ML estimates for materials that may not exist (not calculations):

At the ML-r2SCAN+rVV10 with HSE06 band edges level, rhombohedral MoS2(0001) on a Sb2Se3(100) substrate shows a hole barrier from MoS2 into Sb2Se3 of -0.17 eV.

According to ML-r2SCAN+rVV10 with HSE06 band edges, Pt3Sn(111) in contact with β-gallia-type Ga2O3(100) has a Schottky barrier height for electrons of 1.05 eV.

At the ML-r2SCAN level, K2BaCaH6 (P21/c, monoclinic) shows a compression modulus of 21.0 GPa.

At the ML-r2SCAN level, Mo53Ni27B11Co9 metallic glass (remark: a learned potential made the glass) shows a volumetric mass density of 9.45 g/cm^3.

According to ML-r2SCAN, the Sb_Ga + Ga_Sb antisite pair in GaSb3P9 (Cm, monoclinic) (charge: 0) has a formation energy of a pair of neighbouring anti-site defects of 0.60 eV.

At the ML-r2SCAN level, an amorphous SiO2–HfO2 dielectric stack whose Nb–Sr–O interlayer contains 10.9×10¹⁴ cations per square centimetre (50% Nb and 50% Sr) (remark: a learned potential made the glass; this method failed a lab check; the HfO2 is largely crystalline) shows a shift in threshold voltage of -0.678 V.

According to ML-RPBE, a (10-10) slab of LuIrSn (P-62m, hexagonal) has a RPBE-calculated carbon adsorption energy ΔE_C* of 2.30 eV.

At the ML-r2SCAN+rVV10 level, Pmmn Cu3Al(100) on I41/amd HfSiO4(101) (remark: this method failed a lab check) shows a W_sep of 1.19 J m⁻².

According to ML-r2SCAN+rVV10, SrAg2GeSe2S2 (C2, monoclinic) has a compression modulus of 46.0 GPa.

According to ML-r2SCAN, La4Sc4TaTi3Ir8 (F-43m) has a compression modulus of 130 GPa.

At the ML-r2SCAN with HSE06's shift level, amorphous Pb40Si38Zr22 oxide (remark: a learned potential made the glass; this method failed a lab check) shows a predicted Tauc gap of 4.00 eV.

At the ML-HSE06 level, amorphous As20Si35Se45 (remark: a learned potential made the glass) shows a predicted band gap E_g excluding band-tail states of 2.45 eV.